Machine-learning estimates, not calculations

With surrogate r2SCAN+rVV10, we obtain for P63/mmc Hf3Al3C5(0001) on P4/mmm FePt(101) a work of separation per unit area of 3.5 J/m^2. With surrogate r2SCAN+rVV10, we obtain for Cmcm NbB(010) on Pm-3m ZrRu(100) a work of separation per unit area of 6.8 J/m^2.